Approximate values from a learned model for known or invented materials (not first-principles results):

ML-r2SCAN+rVV10 with HSE06 band edges predicts that R-3 TiNb3O6(10-11) on R-3m RbHoSe2(10-14) (remark: 4f levels left out) has a valence offset (film less substrate) of 0.10 eV.